Compound & Space group & Method & Result \\
\hline
Sc₂Te₃O₈ & P4₃32, cubic & ML-r2SCAN, quasi-harmonic to first order & mean linear thermal expansion coefficient at 300 K from r2SCAN 8.7 ×10⁻⁶ K⁻¹ \\
NdGaCu₂Se₂O₁₀ & C2, monoclinic & ML-r2SCAN, quasi-harmonic to first order & mean linear thermal expansion coefficient at 300 K from r2SCAN 9.0 ×10⁻⁶ K⁻¹ \\
intermetallic Ir₃Cu₅ & P4/nmm, tetragonal & ML-r2SCAN, quasi-harmonic to first order & mean linear thermal expansion coefficient at 300 K from r2SCAN 10.9 ×10⁻⁶ K⁻¹ \\
intermetallic Rh₃NiMn₄ & Pm, monoclinic & ML-r2SCAN, quasi-harmonic to first order & mean linear thermal expansion coefficient at 300 K from r2SCAN 11.6 ×10⁻⁶ K⁻¹ \\
BiMg₂Sc₃S₈ (bismuth magnesium scandium sulfide) & R3̄m, rhombohedral & ML-r2SCAN+rVV10, quasi-harmonic to first order & mean linear thermal expansion coefficient at 300 K from r2SCAN 7.0 ×10⁻⁶ K⁻¹ \\
intermetallic Y₂InGa₂ & P4/mbm, tetragonal & ML-r2SCAN, quasi-harmonic to first order & mean linear thermal expansion coefficient at 300 K from r2SCAN 13.5 ×10⁻⁶ K⁻¹ \\
CsHoZnSe₃ (cesium holmium zinc selenide) & Cmcm, orthorhombic & ML-r2SCAN+rVV10, quasi-harmonic to first order & mean linear thermal expansion coefficient at 300 K from r2SCAN 18.9 ×10⁻⁶ K⁻¹ \\
HfZr₂O (hafnium zirconium oxide) & Pnna, orthorhombic & ML-r2SCAN meta-GGA & average linear thermal expansion coefficient at 300 K 6.9 ×10⁻⁶ K⁻¹ \\